Estimates from a network trained on simulations for known or invented materials (not simulated directly).

Calculations on Ta3Zn2In3O14 (space group C2/c) with ML-DFT-r2SCAN yield a m_e* of 0.40 m_e.